Estimates from a network trained on simulations for real and hypothetical materials:

La2CdS4 (lanthanum cadmium sulfide) (P21/c) was studied in ML-r2SCAN (remark: without LO-TO splitting), where its ω_max(Γ) equals 335 cm⁻¹.
Within ML-r²SCAN+rVV10, Br1 H13 O4 S14 (P-1) is found to have an average electron effective mass of 5.3 m0.